amorphous Sb88Mg12 oxide | an ML model of a learned potential | density: 4.32 g/cm³
amorphous Sb27Ge8Si6Se59 | an ML model of a learned potential | density: 4.66 g/cm³
a-Ti0.54Si0.41La0.05O1.05N0.62 | an ML model of a learned potential | density: 3.84 g/cm³
amorphous Ge24Sb6As70 | an ML model of a learned potential | density: 4.81 g/cm³
amorphous Si54Y25Cu21 oxide | an ML model of a learned potential | density: 3.32 g/cm³
a-Ge12Si50Se38 (at.%) | an ML model of a learned potential | density: 3.57 g/cm³
a-La2O3–Sc2O3–SiO2 (58.6 mol% La2O3, 13.8 mol% Sc2O3, 27.6 mol% SiO2) | an ML model of a learned potential | density: 5.38 g/cm³
amorphous Sb83La17 oxide | an ML model of a learned potential | density: 4.77 g/cm³
a-Si0.82Sc0.18O1.06N0.57 | an ML model of a learned potential | density: 2.78 g/cm³
a-SiO2–Al2O3–MgO–SrO (53.4 mol% SiO2, 13.6 mol% Al2O3, 22.7 mol% MgO, 10.2 mol% SrO) | an ML model of a learned potential | density: 2.74 g/cm³
a-Sb13Se87 (at.%) | an ML model of a learned potential | density: 4.49 g/cm³
amorphous Sc73As22Ti5 oxide | an ML model of a learned potential | density: 3.92 g/cm³